Neural-network predictions for materials that may not exist (not first-principles results)

tetragonal CaAgAsO4 in I-4, no. 82 by ML-r2SCAN shifted to the HSE06 gap → Abbe no. 39.7
C17H16ClF2O2Cr in P3m1 by ML-r2SCAN+rVV10 shifted to the HSE06 gap → Abbe no. 23.2
monoclinic C10H10F2Ag2O4 in P2_1/c, no. 14 by ML-r2SCAN+rVV10 shifted to the HSE06 gap → Abbe no. 30.4
monoclinic Rh(NH3)3F3 in P2_1/c, no. 14 by ML-r2SCAN+U+rVV10 shifted to the HSE06 gap → Abbe no. 42.7
NiScCrO4 in P4122 by ML-r2SCAN+U shifted to the HSE06 gap → Abbe no. 31.6
triclinic Ta3SbO4F12 in P1, no. 1 by ML-r2SCAN+rVV10 shifted to the HSE06 gap → Abbe no. 49.2
orthorhombic CsNiAsF6 in Imma, no. 74 by ML-r2SCAN+U shifted to the HSE06 gap → Abbe no. 45.5
Cs2ThBr8 in C2/m by ML-r2SCAN+rVV10 shifted to the HSE06 gap → Abbe no. 14.3
C7H8ClNO in P21/c by ML-r2SCAN+rVV10 shifted to the HSE06 gap → Abbe no. 20.1
orthorhombic AgInSe2 by ML-r2SCAN+rVV10 shifted to the HSE06 gap → Abbe no. 8.4
Ca2CrN3 in Cmc21 by ML-r2SCAN shifted to the HSE06 gap → Abbe no. 8.5
triclinic C10H11ClN3O4P in P-1, no. 2 by ML-r2SCAN+rVV10 shifted to the HSE06 gap → Abbe no. 18.0